A fitted model's guesses:

ML-r2SCAN meta-GGA predicts that Ru2B2Zn (P4/mbm) has an estimated band gap of 0.0 eV.

ML-r2SCAN meta-GGA predicts that Ba2AgAu3Ni4 (P-4m2) has a plasma energy ħω_p of 2.8 eV.

ML-HSE06 hybrid DFT gives Fe vacancy in TlFeIn2S4 (Fmm2) (remark: further charges may be stable) an acceptor ionization energy (0/−1) of 0.5 eV.

ML-r2SCAN+U gives Sr2Mn2Fe10Te8O31 (P-1) a CBM effective mass of 3 m_e.

ML-r2SCAN meta-GGA predicts that the (0001) face of Ba7LaRh3 (R3m) has a surface formation energy of 0.2 J/m².

ML-r2SCAN+rVV10 gives LiGeCl3 (R3c) an estimated band gap of 4.1 eV.

ML-r2SCAN+rVV10 predicts that TlFeTe2 (C2/c) (remark: without LO-TO splitting) has a highest phonon wavenumber at q = 0 (without LO–TO splitting) of 239 cm⁻¹.

ML-r2SCAN meta-GGA predicts that the (110) face of TmCo2B2C (I4/mmm) has a work function φ of 3.7 eV.

ML-HSE06 hybrid DFT gives amorphous Mg0.66Si0.34OxNy (N/(N+O) = 0.4) (remark: a learned potential made the glass) an estimated band gap Eg including band-tail states of 3.7 eV.

ML-r2SCAN meta-GGA gives the (12-32) face of Zr2IrAl3 (R-3m) a work function φ of 3.9 eV.

ML-r2SCAN meta-GGA gives the (001) surface of Ca2Sn (Pnma) a valence band maximum below the vacuum level of 2.8 eV.

ML-HSE06+SOC predicts that the Sn0.0625Si0.9375/GaSb0.25As0.75 heterojunction on a (001) Ge substrate (remark: this method failed a lab check) has a valence-band edge of the first layer above that of the second layer of -0.3 eV.